{"compound": "tetragonal C10H6ClNO2", "space_group": "P4nc", "method": "ML-r²SCAN, quasi-harmonic to first order", "α_V/3 at 300 K (r2SCAN) [10⁻⁶/K]": 21.2}
{"compound": "tetragonal As5Sc4Ti", "space_group": "I4/m", "method": "ML-r²SCAN, quasi-harmonic to first order", "α_V/3 at 300 K (r2SCAN) [10⁻⁶/K]": 10.4}
{"compound": "orthorhombic ordered Cd0.5Mg0.5Se", "space_group": "Pna21", "method": "ML-r²SCAN+rVV10, quasi-harmonic to first order", "α_V/3 at 300 K (r2SCAN) [10⁻⁶/K]": 4.6}
{"compound": "rhombohedral CrMn6O15Si2", "space_group": "R-3c", "method": "ML-r²SCAN, quasi-harmonic to first order", "α_V/3 at 300 K (r2SCAN) [10⁻⁶/K]": 6.1}